ML-r²SCAN+rVV10 with HSE06 band edges gives K on Ba's site in Ba4Bi2O (I4mm) (remark: further charges may be stable) a trap level Et − Ev (+/0) of 0.01 eV.
ML-r²SCAN+rVV10 gives the B-terminated rhombohedral MoB2-type MoB2(0001)/Pt(111) interface (remark: this method failed a lab check) a W_sep of 3.76 J m-2.
ML-r²SCAN, quasi-harmonic to first order predicts that Ru5Co3 (Im-3m) has a mean linear thermal expansion coefficient at 300 K from r2SCAN of 8.6 ppm/°C.
ML-HSE06 predicts that La2Cu2O2SeS (P4mm) has a predicted band-gap energy of 2.65 eV.
ML-r²SCAN predicts that RhPdPtCu (I-4m2) has a predicted band-gap energy of 0.00 eV.
ML-r²SCAN+rVV10 gives a film of I-42m Cu2CdSiTe4(001) on Fm-3m YN(100) (remark: this method failed a lab check) a W_sep of 0.86 J m-2.
ML-r²SCAN gives a SrV/amorphous HfO2 stack (remark: a learned potential made the glass) a work of adhesion Wad for rigid separation of 2.69 J m-2.
ML-HSE06 gives the HgSnTeO6(010) surface (C2/c) (from the bulk band edges) an ionisation energy of 8.49 eV.
ML-r²SCAN+rVV10 gives SrCoGa (Imm2) a formation energy from the elements of -0.13 eV atom⁻¹.
ML-r²SCAN predicts that KCu3F8 (C2/m) has a predicted band-gap energy of 0.29 eV.
ML-r²SCAN with HSE06 band edges gives cadmium incorporated on the yttrium sublattice in Y3ScO6 (Cmc21) (remark: further charges may be stable) an acceptor ionization energy (0/−) of 1.13 eV.
ML-r²SCAN predicts that La7Ga5Ni29Sn35Ir4 (P4/mmm) has an incompressibility of 114 GPa.